Approximate values from a learned model for real and hypothetical materials:

Formula  Symmetry  System  Functional  Remark  Result
MgZn2As2  I41/acd  As vacancy  ML-DD-RSH-CAM  further charges may be stable  transition level ε(0/+1) measured from the VBM 0.91 eV
NdTiO2  R-3m  (0001) surface  ML-r2SCAN  -  E_vac − EF 3.16 eV
TaWO5  P-1  -  ML-HSE06, on the structure from r²SCAN+U  -  high-frequency dielectric constant 5.59
orthorhombic Mg2SrAs2  Pnma  (102) slab  ML-r2SCAN  -  VBM depth below vacuum 3.69 eV
Zr3Mo/a-HfSiO4 interface  -  -  ML-r2SCAN  a learned potential made the glass; this method failed a lab check  metal gate effective work function 3.92 eV
Cu(100) contact to 1L-ZrNCl  -  -  ML-r²SCAN+rVV10  -  energy per unit area to separate the interface into unrelaxed slabs 0.44 J/m^2
triclinic Ti2Zr3Hf10Se30  P-1  -  ML-r2SCAN  -  heat of formation -1.48 eV per atom
hexagonal aluminum  P63/mmc  Mg at infinite dilution  ML-r2SCAN  -  heat of solution ΔH_sol from the pure element 0.32 eV
a-Nb0.8Th0.2O2.4 on top of InAs  -  -  ML-r²SCAN with hybrid band edges  a learned potential made the glass; this method failed a lab check  electron tunneling barrier 2.20 eV
largely disordered LaW/a-HfO2 interface, interfacial oxygen 7 nm⁻²  -  -  ML-r2SCAN  a learned potential made the glass; this method failed a lab check  metal gate effective work function 3.26 eV
cubic silver(II) oxide  Pm-3n  (100) slab  an ML model of the study of adsorption in HSE06 (starting from r²SCAN's structures)  -  HSE06 ΔE_ads(H) -1.40 eV
tetragonal Al2PdAu6  I4/mmm  (112) slab  ML-r²SCAN+rVV10  -  E_vac − EF 4.91 eV
amorphous As12Ge12Se57Te19  -  -  ML-r²SCAN+D3  a learned potential made the glass  per-atom formation energy -0.04 eV per atom
monoclinic Ru2Co3Al3USc4  C2/m  -  ML-r2SCAN  -  B0 118 GPa
orthorhombic Cr2CaS4  Pnma  (102) slab, from the bulk band edges  ML-r²SCAN+rVV10  -  VBM depth below vacuum 5.92 eV
TaAs(001)/BaZrO3(100) Schottky contact, lattice match 4  -  -  ML-r²SCAN+rVV10 with HSE06 band edges  this method failed a lab check  n-type Schottky barrier 0.76 eV
rhombohedral InTlO2  R-3m  -  ML-r2SCAN  -  orientation-averaged linear expansion coefficient α(300 K) 12.2 ×10⁻⁶ K⁻¹
a-SiO2/a-HfO2 interface with VO_x interlayer  -  -  ML-r2SCAN  a learned potential made the glass; this method failed a lab check; the HfO2 is largely crystalline  shift in threshold voltage -0.233 V
monoclinic HfAs8O18  C2/c  -  ML-r²SCAN and r²SCAN+rVV10  -  high-frequency dielectric constant 3.57
tetragonal Rh2AlW  I4/mmm  -  ML-r2SCAN  -  heat of formation -0.49 eV per atom
tetragonal tin  I41/amd  Ta at infinite dilution  ML-r2SCAN  -  heat of solution ΔH_sol from the pure element 2.21 eV
a-In–Ca–Ge–O (23.6 at.% In, 12.4 at.% Ca, 5.4 at.% Ge and 58.6 at.% O)  -  -  ML-r²SCAN+rVV10  a learned potential made the glass  mass density ρm 5.49 g cm⁻³
Au  Fm-3m  dilute Sc solute  ML-r2SCAN  -  heat of solution ΔH_sol from the pure element -2.52 eV
hexagonal BeLiN  P63/mmc  (11-22) slab  ML-r2SCAN  -  VBM depth below vacuum 3.40 eV